Neural-network predictions for possibly hypothetical materials (not simulated directly)

ML-r2SCAN run on monoclinic scandium cobalt iron phosphide (ScCo₆Fe₂P₂) [C2/m] finished: predicted band gap Eg = 0.00 eV
ML-r²SCAN+rVV10 run on K6ThGaSiAs2 [P21/m] finished: predicted band gap Eg = 0.23 eV
ML-r2SCAN run on orthorhombic zirconium aluminum selenide (Zr₃Al₂Se₄) [Imm2] finished: predicted band gap Eg = 0.00 eV
ML-r²SCAN+rVV10 run on rhombohedral Sc₃AsH₈C₉S₉ [R-3] finished: predicted band gap Eg = 2.40 eV
ML-r2SCAN run on rhombohedral Y₃Rb₂BO₄N₂ [R-3m] finished: predicted band gap Eg = 3.25 eV
ML-r²SCAN+rVV10 run on rhombohedral Mn₃₁MgP₃₁I [R3m] finished: predicted band gap Eg = 0.00 eV
ML-r2SCAN run on monoclinic rhodium indium germanide (Rh₃InGe₄) [Pm] finished: predicted band gap Eg = 0.00 eV
ML-r2SCAN run on cubic thallium(I) oxide [Fm-3m] finished: predicted band gap Eg = 0.51 eV
ML-r2SCAN run on tetragonal Pt₂CoNi₉ intermetallic [P4/mmm] finished: predicted band gap Eg = 0.00 eV
ML-r2SCAN run on Sc2Zr5Al [Amm2] finished: predicted band gap Eg = 0.00 eV
ML-r²SCAN+rVV10 run on monoclinic Cr₂TeSe₃I₄ [Pc] finished: predicted band gap Eg = 1.12 eV
ML-r²SCAN+rVV10 run on orthorhombic Bi₃Cu₁₂AsS₁₆ [Amm2] finished: predicted band gap Eg = 0.00 eV